Machine-learning estimates, not calculations

Task: estimate the surrogate r²SCAN+rVV10 result for cubic YPd3(110) grown on rhombohedral Ti5Al2C3(0001).
Answer: work of separation 4.28 J/m2

Q: What does surrogate r²SCAN+rVV10 give for Pnnm PtO2(110) on P42/mnm SnO2(101)?
A: The work of separation is 1.9 J/m2.

Task: estimate the surrogate r²SCAN+rVV10 result for cubic PaN(111) grown on tetragonal Ti5Si4(100).
Answer: work of separation 3.21 J/m2

Task: estimate the surrogate r²SCAN+rVV10 result for hexagonal PtSn(10-10) grown on orthorhombic InOF(100) (remark: this method failed a lab check: work of separation).
Answer: work of separation 1.28 J/m2

Task: estimate the surrogate r²SCAN+rVV10 result for rhombohedral MgPdF6(01-12) grown on tetragonal BaWO4(101).
Answer: work of separation 0.39 J/m2

Task: estimate the surrogate r²SCAN+rVV10 result for tetragonal MnPt(110) grown on hexagonal MoN(10-11).
Answer: work of separation 3.08 J/m2

Q: What does surrogate r²SCAN+rVV10 give for Cmcm Pd3S(001) on Fd-3m YIr2(110)?
A: The work of separation is 3.96 J/m2.

Q: What does surrogate r²SCAN+rVV10 give for Im-3m W(110) on Pnnm OsSb2(110) (remark: this method failed a lab check: work of separation)?
A: The work of separation is 2.75 J/m2.

Q: What does surrogate r²SCAN+rVV10 give for tetragonal Nb3Si2(110) grown on orthorhombic W2C(101)?
A: The work of separation is 4.61 J/m2.

Q: What does surrogate r²SCAN+rVV10 give for P21/m MoTe2(001) on I4/m Ti5Te4(100)?
A: The work of separation is 0.21 J/m2.

Task: estimate the surrogate r²SCAN+rVV10 result for tetragonal AgInSe2(110) grown on rhombohedral KTbS2(10-14).
Answer: work of separation 0.49 J/m2

Task: estimate the surrogate r²SCAN+rVV10 result for hexagonal TaB2(10-12) grown on cubic Mo3Si(100).
Answer: work of separation 4.19 J/m2

Q: What does surrogate r²SCAN+rVV10 give for tetragonal SnO2(100) grown on trigonal MgCl2(0001)?
A: The work of separation is 0.22 J/m2.

Task: estimate the surrogate r²SCAN+rVV10 result for tetragonal MnIr(110) grown on cubic KHgF3(110) (remark: this method failed a lab check: work of separation).
Answer: work of separation 2.76 J/m2

Task: estimate the surrogate r²SCAN+rVV10 result for P63/mmc AuSn(10-11) on Fm-3m Ag(100).
Answer: work of separation 1.71 J/m2

Task: estimate the surrogate r²SCAN+rVV10 result for tetragonal WSi2(101) grown on hexagonal Tm(0001).
Answer: work of separation 3.86 J/m2

Task: estimate the surrogate r²SCAN+rVV10 result for SiO2(101) (I-42d) grown on orthorhombic CsO(010).
Answer: work of separation 1.18 J/m2

Q: What does surrogate r²SCAN+rVV10 give for P6322 Ni3N(10-11) on Pm-3m BaZrO3(100) (remark: this method failed a lab check: work of separation)?
A: The work of separation is 2.39 J/m2.

Task: estimate the surrogate r²SCAN+rVV10 result for ThO2(110) (fluorite structure) with a Ta(110) overlayer (remark: this method failed a lab check: a work of adhesion's change between two substrates).
Answer: work of separation 1.6 J/m2

Q: What does surrogate r²SCAN+rVV10 give for I4/mcm Mo5Si3(110) on P4/mmm FePd(101)?
A: The work of separation is 3.8 J/m2.

Task: estimate the surrogate r²SCAN+rVV10 result for cubic La2Hf2O7(110) grown on cubic NaCl(110).
Answer: work of separation 0.57 J/m2

Q: What does surrogate r²SCAN+rVV10 give for orthorhombic Ga(100) grown on hexagonal Hf5Si3(0001)?
A: The work of separation is 3.5 J/m2.

Q: What does surrogate r²SCAN+rVV10 give for P63/m Nb3S4(10-10) on F-43m InSb(110) (remark: this method failed a lab check: work of separation)?
A: The work of separation is 1.15 J/m2.

Task: estimate the surrogate r²SCAN+rVV10 result for monoclinic InGa3N4(010) [wurtzite (11-20)] grown on orthorhombic Ta3N5(110).
Answer: work of separation 1.81 J/m2